A fitted model's guesses (not simulated directly).

## orthorhombic Yb(NH3)(BH4)3 (Cmc21, orthorhombic)
ML-r2SCAN+rVV10 results
hole effective mass: 6.8 m_e

## Ho2O2S (P-3m1)
ML-DFT (r2SCAN) results
remark: 4f levels left out
predicted electronic band gap: 3.43 eV